Si3N4(10-10) [P31c] covered by InGaSb2(100) [P-4m2] [zincblende (110)]
functional: ML-r2SCAN+rVV10 with HSE06 band edges
valence band offset ΔEv (positive if lower in Si3N4): 1.92 eV

Zr4SnSi7 in P-1, no. 2, (010) face
functional: ML-r2SCAN
energy of fluorine adsorption with the regularized-restored SCAN (r²SCAN) functional: -1.47 eV

NbC(100)/1L-PtS2 contact
functional: ML-r2SCAN+rVV10
energy per unit area to separate the interface into unrelaxed slabs: 1.12 J m⁻²

Sr9Pa18Si2Sn4Bi9Sb12 in R-3m, no. 166
functional: ML-r2SCAN+rVV10
incompressibility: 63 GPa

Ba4La4Co3P3Pd2O3 in I4/mmm, no. 139
functional: ML-r2SCAN
plasma energy ħω_p: 2.14 eV

MgZrS3 in R-3, no. 148, Mg-site Zn, in the growth environment that most promotes this defect
functional: ML-r2SCAN+rVV10 with HSE06 band edges
remark: further charges may be stable
E_form (EF at midgap): 0.49 eV

SrNbVO6 in C2, no. 5
functional: ML-r2SCAN
formation energy: -2.98 eV atom⁻¹

Sr2IBrF2 in P4mm, no. 99
functional: ML-r2SCAN+rVV10
estimated E_gap: 5.02 eV

HfPd in Cmcm, no. 63, (111) face
functional: ML-r2SCAN
surface formation energy: 1.73 J m⁻²

bilayer NaSbO2
functional: ML-r2SCAN+rVV10
remark: this method failed a lab check
separation energy per unit area: 0.317 J m⁻²

GdSb(100) [Fm-3m]/CdCl2(0001) [R-3m], coincidence cell 2
functional: ML-r2SCAN+rVV10
remark: this method failed a lab check
work of separation per unit area: 0.27 J m⁻²

non-crystalline Al-Hf-Si-O (cation ratio Al:Hf:Si = 62:28:10)
functional: ML-r2SCAN with HSE06's shift
remark: a learned potential made the glass; this method failed a lab check
estimated Tauc band gap: 5.95 eV

amorphous nickel-yttrium (62 at.% Ni and 38 at.% Y)
functional: ML-r2SCAN
remark: a learned potential made the glass
ΔEf: -0.26 eV atom⁻¹

Ir12Ge3Sb in Fm-3, no. 202, (311) face
functional: ML-r2SCAN
surface formation energy: 2.04 J m⁻²

P41212 Ti5Si4(001) on P31c Si3N4(10-10)
functional: ML-r2SCAN+rVV10
remark: this method failed a lab check
work of separation per unit area: 3.10 J m⁻²

CoBGe in Cm, no. 8
functional: ML-r2SCAN
incompressibility: 170 GPa

MnGaF5 in Cc, no. 9, evaluated at temperature T = 300 K
functional: ML-r2SCAN+U
kL (no isotope scattering): 2.29 W/mK

BeCoSi6 in R3m
functional: ML-r2SCAN
estimated E_gap: 0.00 eV

Hf6Si4TeC6O4 in C2/m, no. 12, (100) face
functional: ML-r2SCAN
work function φ: 4.74 eV

Mg2GaSbTe2 in P3m1, no. 156, (01-14) face
functional: ML-r2SCAN+rVV10
surface formation energy: 0.53 J m⁻²

RhPtMg4 in P4/mmm, no. 123, (111) face
functional: ML-r2SCAN
surface formation energy: 1.24 J m⁻²

amorphous Sn76Ga15In9 oxide
functional: ML-r2SCAN
remark: a learned potential made the glass
static relative permittivity εr: 14.4

Ca5Mn2Cu10Ge3S20 in P3221, Cu vacancy
functional: ML-r2SCAN with HSE06 band edges
remark: further charges may be stable
E(0/-) - E_VBM: 0.15 eV

GdBiO2 in R3c, no. 161, (10-11) face
functional: ML-r2SCAN+rVV10
surface formation energy: 0.84 J m⁻²